Approximate values from a learned model

SnSeS (space group P3m1, #156), nitrogen on the tin site (NSn) / ML-DD-RSH-CAM (remark: further charges may be stable) / transition level above valence band (+1/0): 0.82 eV
CdTe (space group F$\bar{4}$3m, #216), tellurium self-interstitial (Te$_\text{i}$) / ML-HSE (remark: further charges may be stable) / transition level above valence band (+1/0): 0.37 eV
tetragonal In$_{2}$S$_{3}$, interstitial lithium (Li$_\text{i}$) / ML-r2SCAN with HSE06 band edges (remark: further charges may be stable) / transition level above valence band (+1/0): 1.85 eV
orthorhombic Sc$_{2}$Mo$_{3}$O$_{12}$, sulfur on the oxygen site (SO) / ML-r2SCAN with HSE06 band edges (remark: further charges may be stable) / transition level above valence band (+1/0): 1.84 eV
ordered CdTe$_{0.25}$Se$_{0.75}$ (space group P$\bar{4}$3m, #215), tin on the cadmium site (SnCd) / ML-HSE (remark: further charges may be stable) / transition level above valence band (+1/0): 1.23 eV
AgCd$_{2}$AlTe$_{4}$ (space group I$\bar{4}$2m, #121), magnesium on the aluminum site (MgAl) / ML-r2SCAN+rVV10 with HSE06 band edges (remark: further charges may be stable) / transition level above valence band (+1/0): 0.01 eV
Lu$_{2}$CdS$_{4}$ thiospinel, antisite sulfur on the lutetium sublattice (SLu) / ML-r2SCAN+rVV10 with HSE06 band edges (remark: further charges may be stable) / transition level above valence band (+1/0): 0.97 eV
Ba$_{2}$SrWO$_{6}$ (space group C2/m, #12), yttrium on the barium site (YBa) / ML-HSE (remark: further charges may be stable) / transition level above valence band (+1/0): 3.86 eV
ZnInGaO$_{4}$ (space group Cmcm, #63), germanium on the indium site (GeIn) / ML-r2SCAN with HSE06 band edges (remark: further charges may be stable) / transition level above valence band (+1/0): 2.73 eV
Pr2(HPO3)3·H2O (space group P21/c), Zr on Pr's site / ML-r2SCAN with HSE06 band edges (remark: further charges may be stable; 4f levels left out) / transition level above valence band (+1/0): 5.02 eV
K$_{4}$NpS$_{5}$ (space group I4/m, #87), antisite potassium on the neptunium sublattice (KNp) / ML-HSE (remark: further charges may be stable) / transition level above valence band (+1/0): 0.72 eV
Cu$_{3}$Al$_{3}$S$_{4}$Se$_{2}$ (space group C2, #5), silicon on the aluminum site (SiAl) / ML-HSE (remark: further charges may be stable) / transition level above valence band (+1/0): 2.11 eV
stannite Cu$_{2}$CdGeTe$_{4}$, antimony on the cadmium site (SbCd) / ML-HSE (remark: further charges may be stable) / transition level above valence band (+1/0): 0.54 eV
SrTa2O6 (space group P21/c), interstitial H / ML-HSE (remark: further charges may be stable) / transition level above valence band (+1/0): 4.56 eV
BaPdTeO6 (space group P312), F on O's site / ML-r2SCAN with HSE06 band edges (remark: further charges may be stable) / transition level above valence band (+1/0): 1.78 eV
CaIn2O4 (space group Fd-3m), interstitial O / ML-r2SCAN with HSE06 band edges (remark: further charges may be stable) / transition level above valence band (+1/0): 0.93 eV
BaZrO3 (space group Pm-3m), Nb on Zr's site / ML-r2SCAN with HSE06 band edges (remark: further charges may be stable) / transition level above valence band (+1/0): 3.86 eV
ScInS$_{3}$ (space group Cmc2$_{1}$, #36), zinc on the scandium site (ZnSc) / ML-HSE (remark: further charges may be stable) / transition level above valence band (+1/0): 0.23 eV
Na$_{3}$GaF$_{6}$ (space group Pna2$_{1}$, #33), fluorine self-interstitial (F$_\text{i}$) / ML-r2SCAN with HSE06 band edges (remark: further charges may be stable) / transition level above valence band (+1/0): 1.19 eV
Cu2MgSiSe2S2 (space group Fmm2), V on Mg's site / ML-r2SCAN with HSE06 band edges (remark: further charges may be stable) / transition level above valence band (+1/0): 0.59 eV
C$_{6}$H$_{18}$N$_{4}$O$_{4}$ (space group P2$_{1}$/c, #14), phosphorus on the carbon site (PC) / ML-HSE (remark: further charges may be stable) / transition level above valence band (+1/0): 3.08 eV
LiY(CO$_{3}$)$_{2}$ (space group I$\bar{4}$2d, #122), yttrium self-interstitial (Y$_\text{i}$) / ML-r2SCAN with HSE06 band edges (remark: further charges may be stable) / transition level above valence band (+1/0): 5.16 eV
BiCuW$_{2}$O$_{8}$ (space group P$\bar{1}$, #2), fluorine on the oxygen site (FO) / ML-HSE (remark: further charges may be stable) / transition level above valence band (+1/0): 1.44 eV
X1-Y$_{2}$SiO$_{5}$, zirconium on the yttrium site (ZrY) / ML-HSE (remark: further charges may be stable) / transition level above valence band (+1/0): 5.29 eV
Cs2NpW3O12 (space group R-3m), O on Np's site / ML-DD-RSH-CAM (remark: further charges may be stable) / transition level above valence band (+1/0): 1.72 eV
BeCN$_{2}$ (space group I$\bar{4}$m2, #119), vanadium on the beryllium site / ML-r2SCAN with HSE06 band edges (remark: further charges may be stable) / transition level above valence band (+1/0): 2.13 eV
ordered Sr$_{0.25}$Ca$_{0.75}$S (space group Cmmm, #65), fluorine on the sulfur site (FS) / ML-r2SCAN+rVV10 with HSE06 band edges (remark: further charges may be stable) / transition level above valence band (+1/0): 3.36 eV
Ca$_{3}$Ga$_{2}$P$_{4}$ (space group C2/c, #15), antisite gallium on the calcium sublattice (GaCa) / ML-r2SCAN with HSE06 band edges (remark: further charges may be stable) / transition level above valence band (+1/0): 0.56 eV
Ag$_{12}$HgS$_{6}$ (space group R$\bar{3}$, #148), antisite silver on the mercury sublattice (AgHg) / ML-r2SCAN with HSE06 band edges (remark: further charges may be stable) / transition level above valence band (+1/0): 0.28 eV
GeC (space group P6$_{3}$mc, #186), antisite germanium on the carbon sublattice (GeC) / ML-r2SCAN with HSE06 band edges (remark: further charges may be stable) / transition level above valence band (+1/0): 0.25 eV
Co$_{2}$Ge$_{3}$Te$_{3}$ (space group R$\bar{3}$, #148), fluorine on the tellurium site (FTe) / ML-r2SCAN with HSE06 band edges (remark: further charges may be stable) / transition level above valence band (+1/0): 0.75 eV
CrPO4 (space group Cmcm), interstitial H / ML-r2SCAN with HSE06 band edges (remark: further charges may be stable) / transition level above valence band (+1/0): 3.07 eV